compound	space group	method	result
orthorhombic intermetallic Ho$_{4}$Rh$_{7}$Ga$_{6}$	Imm2	ML-r²SCAN	incompressibility 138 GPa
rhombohedral Ca$_{3}$MoO$_{6}$ (calcium molybdenum oxide)	R3	ML-HSE	static relative permittivity 18
orthorhombic TlEuPS$_{4}$	Pnma	ML-r2SCAN+rVV10	electron band mass 0.7 m₀
triclinic CaAgGaF$_{6}$ (calcium silver gallium fluoride)	P1	ML-HSE	high-frequency dielectric constant 2.2